# ML estimates for possibly hypothetical materials (not calculations)

At the ML-r²SCAN level, indium in silver at 500 K shows a Gibbs energy of GB segregation of -0.13 eV.

According to ML-r²SCAN, Te in Rh at 600 K has a Gibbs energy of GB segregation of -0.92 eV.

According to ML-r²SCAN, oxygen in tantalum at 850 K has a Gibbs energy of GB segregation of -1.32 eV.

According to ML-r²SCAN, Hg in Pd at 450 K has a Gibbs energy of GB segregation of -0.25 eV.

At the ML-r²SCAN level, lanthanum in rhodium at 450 K shows a Gibbs energy of GB segregation of -1.81 eV.

According to ML-r²SCAN, manganese in silver at 500 K has a Gibbs energy of GB segregation of -0.01 eV.

According to ML-r²SCAN, gold in ruthenium at 750 K has a Gibbs energy of GB segregation of -0.69 eV.

According to ML-r²SCAN, yttrium in molybdenum at 900 K has a Gibbs energy of GB segregation of -1.40 eV.